La4N2Te3 (space group #12)
functional: ML-r²SCAN
direction-averaged phonon thermal conductivity of the isotopically pure crystal at room temperature from the Boltzmann transport equation with r2SCAN: 2.26 W m-1 K-1